To the reader: each result here is what a machine-learned model estimates the named functional would give, not a calculation or measurement. Some random noise has been added.

With exchange and correlation described by ML-estimated HSE06, the interstitial detachment energy (cost of moving the added interstitial far from the cluster, all species neutral) for one hydrogen atom in an interstitial position trapped by a single BiV defect in α-germanium is about 2.3 eV.
The binding energy of the complex (energy released on pairing) for neutral pair from neutral constituents obtained with ML-estimated HSE06 for a complex of the palladium interstitial and barium at the lanthanum position (Pd_{i}–Ba_{La}) in A-La2O3 is 4.0 eV.
In the ML-estimated HSE06 description of a single lithium adatom next to a single antimony atom replacing Se in MoSe₂ monolayer, the pair binding strength (energy by which the neutral pair lies below its separate neutral constituents) is 1.6 eV.
The ML-estimated r²SCAN work of separation after relaxation for Sn(100) on YF₃(001) with chlorine at 0.62 monolayer coverage trapped beneath the film (remark: not checked against measurements) is 0.4 J/m2.
Our ML-estimated r²SCAN estimate of the best-site segregation energy (interface minus semiconductor interior) for the amorphous B₀.₉Hf₀.₁O₁.₅₅/Si(001) interface with an interstitial carbon atom (remark: an idealized interface; a learned potential made the glass) is -1.0 eV.
What does ML-estimated r²SCAN give for the relaxed separation work of Bi(0001) bonded to NiSi(011) with 9.1e14 chlorine atoms per square centimetre in between (remark: not checked against measurements)? 0.0 J/m2.
With exchange and correlation described by ML-estimated r²SCAN, the segregation energy (energy change on moving the dopant from inside the semiconductor to its most stable interface site) for a single tin atom replacing Si at the interface between amorphous Si₀.₇Ge₀.₃O₂ and Si(001) (remark: an idealized interface; a learned potential made the glass) is -0.4 eV.
We report the ML-estimated r2SCAN+rVV10 work of separation for an overlayer of CuZn(110) on Zr-terminated Zr₂SnC(0001) with 0.81 ML of fluorine at the buried interface (remark: this method has passed no lab check, and failed one on pairs that react) as about 0.5 J/m2.
